Ba2SrAl2N4 in P63mc, at T = 300 K by ML-r²SCAN -> isotopically pure lattice thermal conductivity 4.2 W/(m K)
VCoSi deposited on CdSe(000-1) by ML-r²SCAN -> interface energy 1.46 J/m²
70.1GeO2-23.4Ta2O5-6.5Al2O3 glass (mol%) by ML-r²SCAN (remark: a learned potential made the glass) -> formation energy -2.53 eV/atom
Tl in the Co matrix (T = 600 K) by ML-r²SCAN -> free energy of segregation to grain boundaries -0.93 eV
AcPd2Ge2 in I4/mmm by ML-LDA -> formation energy -0.87 eV per atom
Ba2MgP4PdO14 in P4 by ML-HSE06 -> electronic permittivity 2.74
Y2Si2O7 in C2/m, interstitial N by an ML model of the study of a defect (r²SCAN, against HSE06's band edges) (remark: further charges may be stable) -> defect's formation energy in mid-gap, under the growth that favours it 5.06 eV
Ca5Tc2S12 in C2/m by ML-r²SCAN -> hole mass 2.10 m_e
Rb3W2Sr2Bi8 in P-4m2, (001) surface plane by ML-r²SCAN -> surface energy 0.19 J/m²
ScAlSiO5 in C2 by ML-r²SCAN -> mean electron effective mass 3.2 electron masses
Bi3InS6 in P21/m, (10-1) surface by ML-r²SCAN -> surface energy 0.23 J/m²
C39Si49H12 glass (2.649 g/cm3) by ML-r²SCAN+rVV10 (remark: a learned potential made the glass) -> formation energy 0.14 eV/atom
amorphous Te75Ta25 oxynitride with 19% N by an ML model of a learned potential -> density 5.29 g/cm³
ZnAg6Sn12As3 in Pm by ML-r²SCAN -> bulk modulus 58 GPa
Ru2WGa in Fm-3m by ML-r²SCAN -> predicted band gap 0.00 eV
Os in the Ta matrix (T = 750 K) by ML-r²SCAN -> free energy of segregation to grain boundaries -0.36 eV